Learned estimates of DFT results for materials that may not exist (not calculations):

We ran ML-r²SCAN on K2RbGdY2O6 [P2] (remark: without LO-TO splitting) and found that its highest-frequency Γ mode without LO–TO splitting is 523 cm-1. We ran ML-r2SCAN+rVV10 on Sc2HfSe5 [Pnma] (remark: without LO-TO splitting) and found that its highest-frequency Γ mode without LO–TO splitting is 280 cm-1. We ran ML-r²SCAN on Sc4C3 [I-43d] (remark: without LO-TO splitting) and found that its highest-frequency Γ mode without LO–TO splitting is 594 cm-1. When ZrB12 [Fm-3m] is calculated with ML-r²SCAN (remark: without LO-TO splitting), the highest-frequency Γ mode without LO–TO splitting is 1073 cm-1. We ran ML-r²SCAN on Fr2RbGdF6 [Fm-3m] (remark: without LO-TO splitting) and found that its highest-frequency Γ mode without LO–TO splitting is 450 cm-1. We ran ML-r2SCAN+U on Mg3Sc2Fe9O15 [Pm] (remark: without LO-TO splitting) and found that its highest-frequency Γ mode without LO–TO splitting is 619 cm-1. We ran ML-r2SCAN+rVV10 on Th4Ge3Sb12Te2Se27 [P-1] (remark: without LO-TO splitting) and found that its highest-frequency Γ mode without LO–TO splitting is 234 cm-1. When TlLuO3 [P-3c1] is calculated with ML-r²SCAN (remark: without LO-TO splitting), the highest-frequency Γ mode without LO–TO splitting is 565 cm-1. We ran ML-r2SCAN+rVV10 on Na4Mg2Ga3Sn2Se12 [P2/m] (remark: without LO-TO splitting) and found that its highest-frequency Γ mode without LO–TO splitting is 285 cm-1. When Ba2LuTaO6 [C2/m] is calculated with ML-r²SCAN (remark: without LO-TO splitting), the highest-frequency Γ mode without LO–TO splitting is 829 cm-1. We ran ML-r²SCAN on ThZr2O6 [C2/c] (remark: without LO-TO splitting) and found that its highest-frequency Γ mode without LO–TO splitting is 719 cm-1. We ran ML-r2SCAN+U on Li8TiO6 [P6_3cm] (remark: without LO-TO splitting) and found that its highest-frequency Γ mode without LO–TO splitting is 790 cm-1. When SrMgCu(PO4)2 [P-1] is calculated with ML-r2SCAN+U (remark: without LO-TO splitting), the highest-frequency Γ mode without LO–TO splitting is 1127 cm-1. When SrMgCoF6 [P-31c] is calculated with ML-r2SCAN+U (remark: without LO-TO splitting), the highest-frequency Γ mode without LO–TO splitting is 507 cm-1. We ran ML-r²SCAN on SrLaCuSeS2 [P-1] (remark: without LO-TO splitting) and found that its highest-frequency Γ mode without LO–TO splitting is 266 cm-1. When Cd2Ge2AsP3 [C2] is calculated with ML-r2SCANh (remark: without LO-TO splitting), the highest-frequency Γ mode without LO–TO splitting is 376 cm-1. When K2Na2TaNb3O12 [C2/c] is calculated with ML-HSE06 (remark: without LO-TO splitting), the highest-frequency Γ mode without LO–TO splitting is 949 cm-1. We ran ML-r²SCAN on KYbW2O8 [Pmc2_1] (remark: without LO-TO splitting) and found that its highest-frequency Γ mode without LO–TO splitting is 960 cm-1. We ran ML-r²SCAN on ordered GaSe0.25S0.75 [P6_3/mmc] (remark: without LO-TO splitting) and found that its highest-frequency Γ mode without LO–TO splitting is 368 cm-1. When Rb2Mo3O10 [C2/c] is calculated with ML-r2SCANh (remark: without LO-TO splitting), the highest-frequency Γ mode without LO–TO splitting is 994 cm-1. When Na2LiFeF6 [Fm-3m] is calculated with ML-r2SCAN+U (remark: without LO-TO splitting), the highest-frequency Γ mode without LO–TO splitting is 582 cm-1. We ran ML-HSE06 on Mn2In5O10 [P2_12_12] (remark: without LO-TO splitting) and found that its highest-frequency Γ mode without LO–TO splitting is 683 cm-1. We ran ML-r²SCAN on DyAsGe [Pnma] (remark: without LO-TO splitting) and found that its highest-frequency Γ mode without LO–TO splitting is 228 cm-1. We ran ML-r²SCAN on Sc3Ti3AlGaC4 [P1] (remark: without LO-TO splitting) and found that its highest-frequency Γ mode without LO–TO splitting is 657 cm-1. We ran ML-r²SCAN on MgSeO3 [C2/c] (remark: without LO-TO splitting) and found that its highest-frequency Γ mode without LO–TO splitting is 859 cm-1. When BaNiTi2O6 [R3] is calculated with ML-r2SCAN+U (remark: without LO-TO splitting), the highest-frequency Γ mode without LO–TO splitting is 749 cm-1. When K6TiCr6Pt2S18 [C2/m] is calculated with ML-HSE06+D3 (remark: without LO-TO splitting), the highest-frequency Γ mode without LO–TO splitting is 392 cm-1. When ScHS [I4_1md] is calculated with ML-HSE06+D3 (remark: without LO-TO splitting), the highest-frequency Γ mode without LO–TO splitting is 1252 cm-1. We ran ML-r2SCAN+rVV10 on Ga4As3P [I-42m] (remark: without LO-TO splitting) and found that its highest-frequency Γ mode without LO–TO splitting is 347 cm-1. We ran ML-r²SCAN on CdHf2O5 [Cmcm] (remark: without LO-TO splitting) and found that its highest-frequency Γ mode without LO–TO splitting is 754 cm-1. We ran ML-r²SCAN on Zn2HgBi6S12 [P-1] (remark: without LO-TO splitting) and found that its highest-frequency Γ mode without LO–TO splitting is 336 cm-1. When MnS [Fm-3m] is calculated with ML-r2SCAN+rVV10 (remark: without LO-TO splitting), the highest-frequency Γ mode without LO–TO splitting is 185 cm-1.